Approximate values: calculated results with some random noise added.

Within the approximate DFT (r2SCAN) approximation, the migration barrier for 3D diffusion for La migration by the vacancy mechanism in BN (F-43m, zinc-blende, on B's site, paired with a vacancy of B, charge -3) takes the value about 5.43 eV.
Approximate hybrid DFT (HSE06) | a pair made of an Y atom occupying an Al lattice site and a F atom occupying an O lattice site in corundum (Al<sub>2</sub>O<sub>3</sub>) | pair binding energy (neutral pair from neutral constituents, positive = bound) | about 0.7 eV
Checked the approximate DFT (r2SCAN) pair binding energy ((Al<sub>Hf</sub>–V<sub>O</sub>)<sup>×</sup> from Al<sub>Hf</sub>′ + V<sub>O</sub><sup>•</sup>, positive = bound) for a pair made of an O-site vacancy and an Al atom occupying a Hf lattice site in monoclinic ZrHfO<sub>4</sub> (Pc, alloy with ordered site occupancy) and got about 1.0 eV.
The pair binding energy ((Ga<sub>In</sub>–V<sub>In</sub>)′ from Ga<sub>In</sub><sup>×</sup> + V<sub>In</sub>′, positive = bound) that approximate hybrid DFT (HSE06) assigns to a pair made of an In-site vacancy and a Ga atom occupying an In lattice site in bixbyite In<sub>2</sub>O<sub>3</sub> (Ia-3) is 0.42 eV.
The entry for a vertical MoTe<sub>2</sub>/In2Se3-tet heterostructure of monolayers (remark: this method failed a lab check: barrier for holes) records the approximate r2SCAN+rVV10 with HSE06 band edges valence band offset of In<sub>2</sub>Se<sub>3</sub>-tet with respect to MoTe<sub>2</sub> as -0.13 eV.
